- Sn<sub>4</sub>Se<sub>3</sub>S<sub>5</sub> (space group Cm): ML-r²SCAN+rVV10 estimated band gap 1.05 eV